At the ML-DFT-r2SCAN level, Pt2ScW2Zr in No. 164 shows a volume of 17.2 Å^3/atom.
According to ML-DFT-r2SCAN, Co9Mg2Zr in No. 166 has a volume of 13.1 Å^3/atom.
At the ML-r2SCAN+rVV10 level, NbO3 in No. 167 shows a volume of 12.7 Å^3/atom.
According to ML-DFT-r2SCAN, Al8Eu3Rh3 in No. 71 has a volume of 19.2 Å^3/atom.